Sc3(AlO3)S3 (space group P-1, No. 2) / ML-hybrid DFT (HSE06) / predicted band-gap energy: 2.81 eV
InSiAs (space group P4/nmm), (001) surface / an ML model of the study of adsorption in HSE06 (starting from r2SCAN's structures) / HSE06-calculated hydrogen adsorption energy ΔE_H: 0.40 eV
Y3Co6Sn6Sb2As11 (space group R3m) / ML-r2SCAN+rVV10 / predicted band-gap energy: 0.00 eV
YPaHgGeO7 (space group P-1, No. 2), (10-1) slab / ML-DFT (r2SCAN) / surface energy per unit area: 0.74 J/m2